According to ML-r²SCAN+U, CuAs2O6(001) surface [C2/m] has an ionisation energy of 7.71 eV.

According to ML-DFT-r2SCAN, the (10-1) surface of Ba2ScF8 [C2/m] has an ionisation energy of 8.14 eV.

At the ML-DFT-r2SCAN level, the (001) surface of PdSnO2S2 [Pmma] shows an ionisation energy of 6.00 eV.

According to ML-r²SCAN+rVV10, the (20-1) surface of TeH4C2N2O2 [Pm] has an ionisation energy of 5.65 eV.

At the ML-DFT-r2SCAN level, CaSrF4(010) surface [P2_1/c] shows an ionisation energy of 8.29 eV.

At the ML-r²SCAN+rVV10 level, TlKSe(101) surface [P4/nmm] shows an ionisation energy of 3.54 eV.

According to ML-DFT-r2SCAN, UMg2N3(001) surface [C2/m] has an ionisation energy of 2.78 eV.

According to ML-DFT-r2SCAN, Sn3GeO8(111) surface [P-42m] has an ionisation energy of 7.63 eV.